Estimated by a model fitted to DFT

1. 2H-tungsten diselenide, Mg_W-Cl_i: surrogate HSE06 (remark: shallow levels aren't counted) (+/0) thermodynamic transition level above the valence band edge 0.16 eV
2. monoclinic gallium oxide, C_O-N_i: ML-predicted HSE06 (remark: shallow levels aren't counted) (3+/+) thermodynamic transition level above the valence band edge 2.57 eV